Estimates for ideal, clean interfaces

crystal	functional	remark	work of separation [J m-2]
F-43m BeS(110) on Pnnm In4Se3(010)	ML-predicted r²SCAN+rVV10	-	0.2
rhombohedral PdCoO2(0001) grown on tetragonal SrCu2O2(100)	ML-predicted r²SCAN+rVV10	this method failed a lab check: work of separation	2.14
tetragonal Cu2ZnSnSe4(001) grown on tetragonal CaHCl(001)	ML-predicted r²SCAN+rVV10	-	0.23
tetragonal Mo5Si3(101) grown on monoclinic TaSe3(001)	ML-predicted r²SCAN+rVV10	-	1.9
C2/m Ni3Sn4(001) on P-3m1 PtTe2(0001)	ML-predicted r²SCAN+rVV10	-	0.96
I4/mmm MoSi2(001) on Pm-3m NbIr3(100)	ML-predicted r²SCAN+rVV10	-	5.28
hexagonal AuSn(0001) grown on tetragonal Cr5B3(112)	ML-predicted r²SCAN+rVV10	-	3.22
Fm-3m DyH2(111) on P6/mmm AlB2(0001)	ML-predicted r²SCAN+rVV10	-	2.77
hexagonal YGa2(0001) grown on rhombohedral Ti8C5(0001)	ML-predicted r²SCAN+rVV10	-	3.88
monoclinic TiO(20-1) grown on tetragonal Y2BiO2(101)	ML-predicted r²SCAN+rVV10	-	1.38
tetragonal CdSnAs2(110) grown on hexagonal WS2(0001)	ML-predicted r²SCAN+rVV10	-	0.23
orthorhombic ZrPtGe(001) grown on cubic HfRu(100)	ML-predicted r²SCAN+rVV10	-	4.45